Estimates for ideal, clean interfaces

Calculations on a SiC(100) (F-43m)/TbNiSb(110) (F-43m) junction with estimated r2SCAN+rVV10 yield a work of separation W_sep of 3.4 J/m^2.

Calculations on a CsAu(110) (Pm-3m)/Cu2CdGeTe4(110) (I-42m) junction with estimated r2SCAN+rVV10 yield a work of separation W_sep of 0.7 J/m^2.

With estimated r2SCAN+rVV10, we obtain for Pnma YScO3(110) on Pnma LaGaO3(110) a work of separation W_sep of 3.4 J/m^2.

Calculations on a ZrSi2(010) (Cmcm)/CaGeN2(100) (I-42d) junction with estimated r2SCAN+rVV10 (remark: this method failed a lab check: work of separation) yield a work of separation W_sep of 2.9 J/m^2.

With estimated r2SCAN+rVV10, we obtain for Ti(0001) on a CrB-structured TaB(111) substrate (remark: this method has passed no lab check, and failed one on pairs that react) a work of separation W_sep of 5.2 J/m^2.

Calculations on a Cr2AlC(10-10) (P6_3/mmc)/PrOBr(001) (P4/nmm) junction with estimated r2SCAN+rVV10 (remark: this method failed a lab check: work of separation) yield a work of separation W_sep of 0.3 J/m^2.

With estimated r2SCAN+rVV10, we obtain for a Nb3B4(001) (Immm)/ZrPtGe(001) (Pnma) junction a work of separation W_sep of 4 J/m^2.

With estimated r2SCAN+rVV10, we obtain for a Rh2P(110) (Fm-3m)/K(110) (Im-3m) junction a work of separation W_sep of 1.2 J/m^2.

Calculations on a Ru5Si3(110) (Pbam)/Si3N4(10-10) (P6_3/m) junction with estimated r2SCAN+rVV10 (remark: this method failed a lab check: work of separation) yield a work of separation W_sep of 2.8 J/m^2.

With estimated r2SCAN+rVV10, we obtain for a TaSi2(0001) (P6_422)/CuNbO3(021) (C2/m) junction (remark: this method failed a lab check: work of separation) a work of separation W_sep of 1.9 J/m^2.

With estimated r2SCAN+rVV10, we obtain for an Al(111) (Fm-3m)/Nb(100) (Im-3m) junction a work of separation W_sep of 3.5 J/m^2.

With estimated r2SCAN+rVV10, we obtain for CoAl(110) on a calcite-structured MgCO3(10−14) substrate (remark: this method failed a lab check: a work of adhesion's change between two substrates) a work of separation W_sep of 0.5 J/m^2.

Calculations on Fe(110) on an orthorhombic perovskite-structured LaInO3(100) substrate with estimated r2SCAN+rVV10 (remark: this method failed a lab check: a work of adhesion's change between two substrates) yield a work of separation W_sep of 2.1 J/m^2.

Calculations on a Ru(10-10) (P6_3/mmc)/NbBO4(100) (I4_1/amd) junction with estimated r2SCAN+rVV10 (remark: this method failed a lab check: work of separation) yield a work of separation W_sep of 1.5 J/m^2.

Calculations on Fm-3m SrF2(110) on Cmcm InVO4(001) with estimated r2SCAN+rVV10 yield a work of separation W_sep of 1.3 J/m^2.

Calculations on a V2AlC(0001) (P6_3/mmc)/Pd2B(010) (Pnnm) junction with estimated r2SCAN+rVV10 yield a work of separation W_sep of 4 J/m^2.